Machine-learning estimates, not calculations

{"compound": "Fm-3m Ir(110) on P-3m1 Pr2O3(0001)", "method": "ML-r2SCAN+rVV10", "remark": "this method failed a lab check: work of separation", "work of separation [J/m²]": 2.08}